Machine-learning estimates, not calculations

cubic ZrRh$_{3}$(110)/orthorhombic ScGe(010) interface | surrogate r2SCAN+rVV10 | ideal work of separation: 4.2 J m⁻²
hexagonal Ru(0001)/cubic ZrMo$_{2}$(111) interface | surrogate r2SCAN+rVV10 | ideal work of separation: 5.83 J m⁻²
Y(0001)/LiCl(001) (rock salt type) | surrogate r2SCAN+rVV10 (remark: this method failed a lab check: a work of adhesion's change between two substrates) | ideal work of separation: 0.45 J m⁻²
TaN(10-10) [P-6m2]/orthorhombic CrB(111) interface | surrogate r2SCAN+rVV10 | ideal work of separation: 2.46 J m⁻²
TiSi$_{2}$(021) [Cmcm]/orthorhombic Ta$_{5}$B$_{6}$(111) interface | surrogate r2SCAN+rVV10 | ideal work of separation: 3.3 J m⁻²
Cmcm ScGe2(010) on P-3m1 CaZn2P2(10-11) | surrogate r2SCAN+rVV10 (remark: this method failed a lab check: work of separation) | ideal work of separation: 1.54 J m⁻²
orthorhombic Ag$_{2}$O$_{3}$(110)/monoclinic HfSe$_{3}$(001) interface | surrogate r2SCAN+rVV10 | ideal work of separation: 0.92 J m⁻²
P-6m2 WC(11-20) on P-6m2 GaSe(0001) | surrogate r2SCAN+rVV10 (remark: this method failed a lab check: work of separation) | ideal work of separation: 0.76 J m⁻²
P-3m1 Ni2In3(0001) on Fm-3m Pb(111) | surrogate r2SCAN+rVV10 | ideal work of separation: 1.42 J m⁻²
Fm-3m TiC(100) on P63/mmc Lu(0001) | surrogate r2SCAN+rVV10 | ideal work of separation: 3.16 J m⁻²
ε-GaSe(0001)/hexagonal CdS(11-20) interface | surrogate r2SCAN+rVV10 | ideal work of separation: 0.24 J m⁻²
c-BN(110)/fergusonite NdNbO$_{4}$(010) interface | surrogate r2SCAN+rVV10 | ideal work of separation: 1.48 J m⁻²
orthorhombic Co$_{2}$Si(001)/WC-type MoP(10-10) interface | surrogate r2SCAN+rVV10 | ideal work of separation: 3.08 J m⁻²
hexagonal ScB$_{2}$(0001)/trigonal Ge$_{2}$As$_{2}$Te$_{5}$(0001) interface | surrogate r2SCAN+rVV10 (remark: this method failed a lab check: work of separation) | ideal work of separation: 2.03 J m⁻²
hexagonal Ta$_{2}$GaC(0001)/cubic YMg(100) interface | surrogate r2SCAN+rVV10 | ideal work of separation: 3.06 J m⁻²
Fd-3m LaMg2(100) on I-4 Ni3P(110) | surrogate r2SCAN+rVV10 | ideal work of separation: 2.61 J m⁻²
F-43m InAs(110) on P63/mmc BN(0001) | surrogate r2SCAN+rVV10 | ideal work of separation: 0.26 J m⁻²
hexagonal Sc$_{5}$Ge$_{3}$(10-10)/cubic CdS(110) interface | surrogate r2SCAN+rVV10 (remark: this method failed a lab check: work of separation) | ideal work of separation: 2.22 J m⁻²
fcc Rh(111)/CsCl-type NdHg(111) interface | surrogate r2SCAN+rVV10 | ideal work of separation: 3.57 J m⁻²
Fm-3m PtSn2(111) on P42/mnm Ti2N(110) | surrogate r2SCAN+rVV10 | ideal work of separation: 2.88 J m⁻²
cubic La(111)/cubic Ir(110) interface | surrogate r2SCAN+rVV10 | ideal work of separation: 4.96 J m⁻²
TiSi$_{2}$(001) [Fddd]/cubic CaSe(100) interface | surrogate r2SCAN+rVV10 (remark: this method failed a lab check: work of separation) | ideal work of separation: 0.96 J m⁻²
tetragonal WB(001)/enargite Cu$_{3}$AsS$_{4}$(110) interface | surrogate r2SCAN+rVV10 (remark: this method failed a lab check: work of separation) | ideal work of separation: 1.7 J m⁻²
MAX-phase Ti$_{2}$AlN(0001)/fcc Au(111) interface | surrogate r2SCAN+rVV10 | ideal work of separation: 4.74 J m⁻²